HfSn5O8 (P2/m) by ML-r²SCAN+rVV10 => B0 44 GPa